Neural-network predictions for real and hypothetical materials.

With ML-DFT (r2SCAN), we obtain for Li15Tl3Sn6Se11 in No. 221 a C11 of 68 GPa.
With ML-DFT (r2SCAN), we obtain for Li7Mg3Zn3Ni4 in No. 166 a C11 of 113 GPa.